Predictions of a model fitted to DFT for known or invented materials (not simulated directly):

Si0.0625Ge0.9375/ZnSe on Si0.5Ge0.5(001)
functional: ML-HSE06 + spin-orbit coupling
remark: this method failed a lab check
ΔE_c (ZnSe relative to Si₀.₀₆₂₅Ge₀.₉₃₇₅): -0.02 eV

junction between InAs and InSb grown on GaAs(001)
functional: ML-HSE06 + spin-orbit coupling
remark: this method failed a lab check
ΔE_c (InSb relative to InAs): 0.29 eV

junction between GaSb₀.₇₅As₀.₂₅ and MgSe grown on GaAs(001)
functional: ML-HSE06 + spin-orbit coupling
remark: this method failed a lab check
ΔE_c (MgSe relative to GaAs₀.₂₅Sb₀.₇₅): 0.16 eV

junction between In₀.₇₅Ga₀.₂₅As₀.₃₁₂₅P₀.₆₈₇₅ and Ge₀.₈₇₅Si₀.₁₂₅ grown on GaAs(110)
functional: ML-HSE06 + spin-orbit coupling
remark: this method failed a lab check
ΔE_c (Si₀.₁₂₅Ge₀.₈₇₅ relative to In₀.₇₅Ga₀.₂₅As₀.₃₁₂₅P₀.₆₈₇₅): 0.08 eV

junction between GaP₀.₂₅As₀.₇₅ and AlSb₀.₃₇₅As₀.₆₂₅ grown on GaAs(001)
functional: ML-HSE06 + spin-orbit coupling
remark: this method failed a lab check
ΔE_c (AlAs₀.₆₂₅Sb₀.₃₇₅ relative to GaAs₀.₇₅P₀.₂₅): -0.11 eV

junction between InP and Al₀.₈₇₅Ga₀.₁₂₅As₀.₇₅Sb₀.₂₅ grown on GaSb(001)
functional: ML-HSE06 + spin-orbit coupling
remark: this method failed a lab check
ΔE_c (Al₀.₈₇₅Ga₀.₁₂₅As₀.₇₅Sb₀.₂₅ relative to InP): 0.46 eV

junction between AlSb₀.₈₁₂₅As₀.₁₈₇₅ and Al₀.₂₅Ga₀.₇₅P₀.₀₆₂₅Sb₀.₉₃₇₅ grown on GaSb(001)
functional: ML-HSE06 + spin-orbit coupling
remark: this method failed a lab check
ΔE_c (Al₀.₂₅Ga₀.₇₅P₀.₀₆₂₅Sb₀.₉₃₇₅ relative to AlAs₀.₁₈₇₅Sb₀.₈₁₂₅): -0.19 eV

InAs0.625P0.375/In0.4375Al0.25Ga0.3125As0.4375Sb0.5625 on InAs(001)
functional: ML-HSE06 + spin-orbit coupling
remark: this method failed a lab check
ΔE_c (In₀.₄₃₇₅Al₀.₂₅Ga₀.₃₁₂₅As₀.₄₃₇₅Sb₀.₅₆₂₅ relative to InAs₀.₆₂₅P₀.₃₇₅): 0.50 eV